Machine-learning estimates, not calculations

Crystal; Method; Remark; Result
film of cubic TbHg(111) on rhombohedral SmSI(0001); ML-estimated r2SCAN+rVV10; this method failed a lab check: work of separation; work of separation (WoS) 1 J/m2
film of cubic LaZn(110) on cubic K(110); ML-estimated r2SCAN+rVV10; -; work of separation (WoS) 0.5 J/m2
film of cubic ScPd3(100) on hexagonal LaSeF(10-10); ML-estimated r2SCAN+rVV10; this method failed a lab check: work of separation; work of separation (WoS) 0.8 J/m2
Nb(110) on top of LiYF4(112); ML-estimated r2SCAN+rVV10; this method failed a lab check: a work of adhesion's change between two substrates; interfacial cleavage energy 0.8 J/m2
film of tetragonal CuAl2(211) on hexagonal K3P(10-10); ML-estimated r2SCAN+rVV10; this method failed a lab check: work of separation; work of separation (WoS) 0.9 J/m2
film of monoclinic TaSe3(10-2) on cubic Au(110); ML-estimated r2SCAN+rVV10; -; work of separation (WoS) 0.9 J/m2
C2/m TaTe2(20-1) on I4/mcm TiSb2(112); ML-estimated r2SCAN+rVV10; -; work of separation (WoS) 0.6 J/m2
film of cubic GdSb(100) on orthorhombic Si2CN4(100); ML-estimated r2SCAN+rVV10; this method failed a lab check: work of separation; work of separation (WoS) 1.4 J/m2
film of tetragonal CoF2(101) on orthorhombic Gd3GaO6(110); ML-estimated r2SCAN+rVV10; -; work of separation (WoS) 1.5 J/m2
film of tetragonal WB(112) on cubic CsH(100); ML-estimated r2SCAN+rVV10; this method failed a lab check: work of separation; work of separation (WoS) 1.4 J/m2
Pbcn FeAl3Si2(001) on Fm-3m TaC(100); ML-estimated r2SCAN+rVV10; -; work of separation (WoS) 2.5 J/m2
P-6m2 MoP(0001) on P-3m1 SrMg2N2(0001); ML-estimated r2SCAN+rVV10; this method failed a lab check: work of separation; work of separation (WoS) 1.6 J/m2
film of hexagonal Hf5Al3N(10-10) on cubic La2O3(110); ML-estimated r2SCAN+rVV10; this method failed a lab check: work of separation; work of separation (WoS) 1.3 J/m2
film of orthorhombic PdGe(011) on tetragonal MgGeAs2(100); ML-estimated r2SCAN+rVV10; this method failed a lab check: work of separation; work of separation (WoS) 1.4 J/m2
film of orthorhombic RuAs2(010) on tetragonal CuAlTe2(103); ML-estimated r2SCAN+rVV10; -; work of separation (WoS) 1 J/m2
film of tetragonal WSi2(001) on hexagonal MoTe2(0001); ML-estimated r2SCAN+rVV10; this method failed a lab check: work of separation; work of separation (WoS) 0.6 J/m2
film of tetragonal TaNi2(001) on tetragonal Zr3GeO8(001); ML-estimated r2SCAN+rVV10; this method failed a lab check: work of separation; work of separation (WoS) 1.7 J/m2
film of hexagonal MoTe2(0001) on rhombohedral NaScO2(10-14); ML-estimated r2SCAN+rVV10; -; work of separation (WoS) 0.4 J/m2
film of orthorhombic ZrO2(100) on orthorhombic TlAgTe(100); ML-estimated r2SCAN+rVV10; -; work of separation (WoS) 0.5 J/m2
film of hexagonal Os(10-11) on orthorhombic Nb2C(100); ML-estimated r2SCAN+rVV10; -; work of separation (WoS) 5.1 J/m2
film of cubic TiRe(100) on tetragonal V8N(110); ML-estimated r2SCAN+rVV10; -; work of separation (WoS) 7.4 J/m2
film of orthorhombic NiSb2(010) on cubic HfN(100); ML-estimated r2SCAN+rVV10; -; work of separation (WoS) 1.6 J/m2
film of cubic Co2FeAl(111) on cubic PbF2(111); ML-estimated r2SCAN+rVV10; this method failed a lab check: work of separation; work of separation (WoS) 1.3 J/m2
film of hexagonal LaZn5(10-10) on tetragonal Cr5B3(001); ML-estimated r2SCAN+rVV10; -; work of separation (WoS) 3.8 J/m2
film of tetragonal Cu2CdSnTe4(101) on tetragonal ZrSiO4(100); ML-estimated r2SCAN+rVV10; -; work of separation (WoS) 0.4 J/m2
film of tetragonal Pa(110) on tetragonal Mo2N(100); ML-estimated r2SCAN+rVV10; -; work of separation (WoS) 4.1 J/m2
film of cubic TmAu(111) on orthorhombic Sc2Te3(001); ML-estimated r2SCAN+rVV10; this method failed a lab check: work of separation; work of separation (WoS) 1.5 J/m2
film of tetragonal V5Si3(101) on tetragonal V3S(101); ML-estimated r2SCAN+rVV10; -; work of separation (WoS) 4.7 J/m2
Fm-3m NaCl(100) on Fm-3m KCl(100); ML-estimated r2SCAN+rVV10; -; work of separation (WoS) 0.2 J/m2
film of cubic Mg2Sn(111) on hexagonal PbI2(0001); ML-estimated r2SCAN+rVV10; -; work of separation (WoS) 0.3 J/m2
film of orthorhombic Rb2PtS2(011) on rhombohedral RbHoSe2(10-14); ML-estimated r2SCAN+rVV10; -; work of separation (WoS) 0.4 J/m2
Pmmn Ag3Sn(100) on P63/mmc NbSe2(0001); ML-estimated r2SCAN+rVV10; -; work of separation (WoS) 0.9 J/m2